Machine-learning estimates for possibly hypothetical materials:

Calculations on barium oxide (Ba8O7) in P4/mmm, No. 123 with ML-r2SCAN+rVV10 yield a net magnetic moment of 0.000 μB per atom.